# Machine-learning estimates for materials that may not exist (not calculations)

Task: estimate the ML-r2SCAN+rVV10 result for rhombohedral KSmS$_2$(0001) with a tetragonal Ni$_3$P(110) overlayer.
Answer: d$_{min}$ (film–substrate) 3.09 Å